Rough figures, taken from calculations and perturbed at random.

For a vacancy of Cd next to interstitial H in zinc-blende CdTe (F-43m), the metastable (0/−1) defect level above the top of the valence band expected from approximate HSE is about 0.04 eV.
For the metastable (−1/−2) defect level above the top of the valence band of P at the Si position complexed with the Hf vacancy in zircon-type HfSiO<sub>4</sub> (remark: P_Si–v_Hf can rearrange into a lower defect), approximate r²SCAN yields about 0.65 eV.
The metastable (0/−1) defect level above the top of the valence band obtained with approximate r²SCAN for P at the Si position complexed with O in an interstitial position in 4H-SiC is 1.4 eV.
At the approximate PBE0 level, the metastable (+1/0) defect level above the top of the valence band for F on O's site next to a vacancy of N in Si2N2O (Cmc21) (remark: F_O–v_N(0) can rearrange into a lower defect; F_O–v_N can rearrange into a lower defect) is about 2.53 eV.
The approximate r²SCAN data give the metastable (0/−1) defect level above the top of the valence band for B on Si's site next to interstitial H in beta-Si3N4 (P63/m) as 4.67 eV.
With the approximate HSE functional, the metastable (−1/−2) defect level above the top of the valence band for Be on Ga's site next to a vacancy of Ga in β-Ga2O3 (C2/m) (remark: Be_Ga–v_Ga can rearrange into a lower defect) works out to 1.02 eV.
